Approximate values: calculated results with some random noise added.

For a system consisting of a native oxygen interstitial in HfO4Zr (Pc, an ordered alloy), the approximate r²SCAN transition level above valence band (0/-2) is 1.3 eV.
With the approximate r²SCAN functional, the transition level above valence band (-1/-2) for the nitrogen–niobium complex (N_O–Nb_Zr) in monoclinic O2Zr works out to 5.02 eV.
With exchange and correlation described by approximate HSE06, the transition level above valence band (+3/+2) for copper at an interstitial site in monoclinic HfO2 is 0.93 eV.
Our approximate HSE06 estimate of the transition level above valence band (0/-1) for the lanthanum–yttrium complex (La_Hf–Y_Hf) in HfO4Si (I41/amd) is 0.56 eV.
The approximate r²SCAN functional places the transition level above valence band (0/-1) for the carbon–carbon complex (C_S–C_S) in 2H-MoS2 (P63/mmc) at 0.01 eV.
Next is Zn on Ga's site next to Zn on Ga's site in beta-Ga2O3 (C2/m), where approximate HSE06 puts the transition level above valence band (-1/-2) at about 1.65 eV.
[approximate r²SCAN] The transition level above valence band (+1/0) for nitrogen at an interstitial site in Si is 0.15 eV.
Within the approximate PBE0 approximation, the transition level above valence band (+2/-1) for the carbon–lithium complex (C_N–Li_Al) in AlN (remark: C_N–Li_Al(+2) has rearranged away from the named sites; C_N–Li_Al can rearrange into a lower defect) takes the value about 1.83 eV.
The approximate PBE0 data give the transition level above valence band (+1/0) for the nitrogen–silicon complex (N_O–Si_Ga) in monoclinic Ga2O3 as 2.77 eV.
Our approximate HSE06 estimate of the transition level above valence band (0/-1) for S on N's site next to Sc on Al's site in wurtzite AlN (P63mc) (remark: at or just beyond a band edge in HSE06) is about 5.31 eV.
Based on approximate HSE06, the transition level above valence band (0/-1) for the nitrogen–hydrogen complex (N_As–H_i) in AsGa (remark: the host may rearrange around N_As–H_i(-1)) is estimated at about 1.4 eV.
With approximate r²SCAN, the transition level above valence band (0/-1) for the sodium–vacancy complex (Na_Ca–v_F) in CaF2 (Fm-3m) is about 7.2 eV.
For a system consisting of the complex formed by sulfur at the carbon position and vanadium at the silicon position in 4H-CSi (P63mc), the approximate HSE06 transition level above valence band (+1/0) is about 3.35 eV.
The short answer is that the approximate HSE06 transition level above valence band (+1/-1) for a lanthanum–oxygen divacancy (v_La–v_O) in hexagonal La2O3 (remark: the host may rearrange around v_La–v_O(+1)) is 1.85 eV.
Approximate r²SCAN predicts the transition level above valence band (+1/0) for the titanium–yttrium complex (Ti_Hf–Y_Hf) in ferroelectric orthorhombic HfO2 (remark: the host may rearrange around Ti_Hf–Y_Hf(+1)) to be -0.3 eV.
